Mg3ZnS4(331) surface [P-43m]; ML-r2SCAN+rVV10; surface energy: 0.92 J m⁻²